# Predictions of a model fitted to DFT for known or invented materials

formula; space group; system; theory; remark; result
Fm-3m NdTe(100) on P-3m1 SrMg2N2(0001); -; -; ML-r2SCAN+rVV10 with HSE06 band edges; "this method failed a lab check; 4f levels left out"; electron barrier 1.15 eV
amorphous 85.9SiO2–13.1GeO2–1La2O3 (mol%); -; -; ML-r2SCAN+rVV10; a learned potential made the glass; density 2.50 g/cm³
Ti10Fe6Co3Pt8; Pmma; (001) surface; ML-r2SCAN; -; work function 4.63 eV
tetragonal KAlF4 (102)/orthorhombic CaNb2O6 (100) interface; -; -; ML-r2SCAN+rVV10; this method failed a lab check; work of separation 0.83 J/m²